Surrogate-model predictions

* 4H-SiC, (Cr_i + Fe_i) complex: estimated HSE06 binding energy of the complex (positive = bound) for neutral defects 1 eV
* o-HfO2 [Pca21, #29], (Be_Hf + N_O) complex: ML-predicted HSE06 binding energy of the complex (positive = bound) for neutral defects 3.08 eV
* corundum (Al2O3), (Sn_Al + Te_O) complex: ML-estimated HSE06 binding energy of the complex (positive = bound) for EF at the CBM 0.77 eV
* wurtzite ZnO [P63mc], Mg on Zn's site next to interstitial Cr: surrogate HSE06 binding energy of the complex (positive = bound) for EF at midgap 0.05 eV